Surrogate-model predictions

diamond cubic Si (Fd-3m), As on Si's site next to Pd on Si's site by surrogate HSE06 (remark: shallow levels aren't counted) -> ε(+1/0) above the valence band maximum 0.55 eV
4H-SiC (P63mc), vanadium (V, which isn't a vacancy) on Si's site next to vanadium (V, which isn't a vacancy) on Si's site by ML-predicted HSE06 hybrid DFT (remark: shallow levels aren't counted) -> (+/0) defect level above the top of the valence band 0.93 eV
anatase TiO2, Se on O's site next to interstitial Li by ML-estimated HSE06 (remark: shallow levels aren't counted) -> +3/+1 thermodynamic level (from VBM) 1.82 eV
β-Si3N4, Ta_Si substitutional defect with a single Ba atom replacing Si as its nearest neighbour by surrogate HSE06 (remark: shallow levels aren't counted) -> transition level above valence band (-2/-3) 5.45 eV
β-Ga2O3, nearest-neighbour pair of Ge substituting for Ga and interstitial Cr by ML-HSE06 (remark: shallow levels aren't counted) -> position of the +3/+2 level above the VBM 2.41 eV
HfO2 (Pca21), first-neighbour pair formed by a single Te atom replacing O and the C-on-O substitution by estimated HSE06 (remark: shallow levels aren't counted) -> +6/+4 ionization level above the VBM 2.54 eV
α-GaN, F substituting for N adjacent to the As_N substitutional defect by ML-HSE06 (remark: shallow levels aren't counted) -> E(+2/0) − E_VBM 2.37 eV
InGaZnO4 (P2/m), W substituting for In paired with the Ti-on-Zn substitution at nearest-neighbour distance, an ordered alloy by ML-HSE06 (remark: shallow levels aren't counted) -> +5/+4 thermodynamic level (from VBM) 1.62 eV
monoclinic ZrO2, Ga_Zr-K_Zr pair by surrogate HSE06 (remark: shallow levels aren't counted) -> ε(-1/-2) − E_V 1.29 eV
hexagonal La2O3, Se on the O sublattice and one Mg atom in place of a host La atom on neighbouring sites by ML-HSE06 (remark: shallow levels aren't counted) -> transition level for +5/+3 relative to the VBM 1.05 eV
HfZrO4 (Pc), Cd substituting for Hf with N substituting for O as its nearest neighbour, an ordered alloy by surrogate HSE06 (remark: shallow levels aren't counted) -> transition level above valence band (+5/+3) 0.83 eV
α-quartz SiO2 (P3221), nearest-neighbor pair of a Cu_i interstitial and a vacant Si site by estimated HSE06 (remark: shallow levels aren't counted) -> thermodynamic charge transition level (-1/-2) from the valence band 5.02 eV
zinc-blende InP (F-43m), Cd on In's site next to Ti on In's site by estimated HSE06 (remark: shallow levels aren't counted) -> ε(0/-1) − E_V 1.33 eV
wurtzite AlN, Fe_Al-Ti_Al complex by surrogate HSE06 (remark: shallow levels aren't counted) -> ε(-1/-2) above the valence band maximum 5.47 eV
alpha-Al2O3 (R-3c), complex of C substituting for Al and Re replacing an Al atom by surrogate HSE06 (remark: shallow levels aren't counted) -> transition level above valence band (-3/-4) 7.16 eV
diamond (C), interstitial F atom immediately neighbouring the Be-on-C substitution by surrogate HSE06 (remark: shallow levels aren't counted) -> -2/-3 charge-state transition energy above the VBM 4.47 eV
Si2N2O (Cmc21), nearest-neighbor pair of Zr on the Si site and Lu replacing a Si atom by ML-estimated HSE06 (remark: shallow levels aren't counted) -> transition level above valence band (-1/-2) 6.11 eV
bixbyite In2O3 (#206), vanadium interstitial neighboring a Se dopant on an O site by surrogate DFT-HSE06 (remark: shallow levels aren't counted) -> charge-state transition level (+7/+5) referenced to the VBM 0.02 eV
bixbyite Y2O3, S_O substitutional defect as a nearest neighbour of a single Zn atom replacing Y by ML-estimated HSE06 (remark: shallow levels aren't counted) -> ε(+3/+1) − E_V 1.57 eV